Please note that all values here are machine-learned estimates of the indicated method's results, not actual calculations or measurements. Some random noise has been added.

For phosphorus on a lattice site neighboring zirconium on a lattice site (P_Si–Zr_Si) in elemental silicon, the binding energy of the complex (energy cost of separating the pair) for neutral defects at the estimated HSE level of theory is about 1.29 eV.
The entry for the tungsten(110)/Si-terminated FeSi-structured cobalt monosilicide (111) interface with 8.0 atoms/nm² of S (remark: not checked against measurements) records the estimated r²SCAN work of separation (relaxed separated slabs minus the joined interface, per unit area, with the impurity on its preferred side) as 1.18 J m-2.
Estimated HSE predicts the binding energy of the complex (positive if bound) for neutral pair from neutral constituents for the (Cl_{F}–Auᵢ) defect complex in fluorite calcium fluoride to be about -0.07 eV.
Next is ruthenium aluminide (110) on tungsten carbide-structured molybdenum monocarbide (10-10) with 12.2 atoms/nm² of B trapped beneath the film (remark: not checked against measurements), where estimated r²SCAN puts the relaxed separation energy per unit area at 3.0 J m-2.
Estimated complex binding energy for neutral defects (energy cost of separating the pair) for the nitrogen–titanium complex (N_S–Ti_i) in 2H-molybdenum(IV) sulfide (estimated HSE): about 2.8 eV.
For silver(111) bonded to Ta-terminated aluminium diboride-structured tantalum diboride (0001) with a sheet density of 6.9e14 B atoms per cm² in between (remark: not checked against measurements), the relaxed interfacial work of separation at the estimated r²SCAN level of theory is 2.7 J m-2.
For Zn_Si–Li_i in Si, the estimated HSE binding energy Eb (neutral defects, positive if bound) is 1.7 eV.
